These calculated values have been blurred a little, so none is exact

| formula | space group | system | method | remark | result |
|---|---|---|---|---|---|
| cubic Y2O3 | Ia-3 | Zr on Y's site next to interstitial O | approximate DFT-HSE06 | - | binding energy of the complex for Zr_Y^{+} + O_i^{+} ⇌ (Zr_Y–O_i)^{2+} (energy cost of separating the pair) 0.11 eV |
| α-Al2O3 | R-3c | (Si_Al + V_O) complex | approximate DFT-HSE06 | Si_Al–v_O can rearrange into a lower defect; some electrons of Si_Al(-2) may be the host's own | binding energy of the complex for Si_Al^{2-} + V_O^{0} ⇌ (Si_Al–V_O)^{2-} (energy cost of separating the pair) 2.36 eV |
| zircon-type HfSiO4 | - | Co hopping between interstitial positions, charge state +1, unpaired electrons: 2 | approximate DFT-r2SCAN | By the program's test, r2SCAN's top is a crossing of two electronic states, and not a smooth saddle | migration energy barrier along the [0 0 1] direction 0.75 eV |
| monoclinic HfO2 | P21/c | (N_O + Sn_Hf) complex | approximate DFT-HSE06 | - | binding energy of the complex for neutral pair from neutral constituents (energy cost of separating the pair) 0.45 eV |
| BN | P63/mmc | S migration by the interstitial mechanism, hexagonal, charge -2 | approximate DFT-r2SCAN | - | migration energy in the (0 0 1) plane 1.07 eV |
| GaAs | - | (Be_Ga + Cu_Ga) complex | approximate DFT-HSE06 | - | acceptor level (0/-) above E_v -0.42 eV |
| Si2N2O | Cmc21 | C migration by the interstitial mechanism, orthorhombic, charge 0 | approximate DFT-r2SCAN | At the highest saddle the closed shell isn't the lowest electronic state | E_m (3D) 3.44 eV |
| beta-Ga2O3 | C2/m | Be on Ga's site next to Mg on Ga's site | approximate DFT-HSE06 | the host may rearrange around Be_Ga–Mg_Ga(+1) | binding energy of the complex for Be_Ga^{+} + Mg_Ga^{0} ⇌ (Be_Ga–Mg_Ga)^{+} (energy cost of separating the pair) 0.77 eV |
| La2O3 | P-3m1 | Sb migration by the interstitial mechanism, hexagonal, charge -1 | approximate DFT-r2SCAN | - | migration energy in the (0 0 1) plane 0.15 eV |
| AlN | - | point defect As_N | approximate DFT-HSE06 | As_N can rearrange into a lower defect | double donor level (2+/+) below E_c 4.74 eV |
| fluorite-type NiSi2 | - | Ni-vacancy-assisted migration of Ni-site vanadium | approximate DFT-r2SCAN | The search reached its limit of time before it had tried every likely hop, so a lower path is likelier than usual; The final single points moved r2SCAN's barrier by +0.37 eV, so it depends on the k-points, or on which electronic state a run finds; In r2SCAN the search met a form with two or more host atoms on other elements' sites, 2.4 eV under the path's top | E_m (3D) 3.54 eV |
| MgO | - | Cl hopping between interstitial positions, charge state -1 | approximate DFT-r2SCAN | - | E_m (3D) 0.77 eV |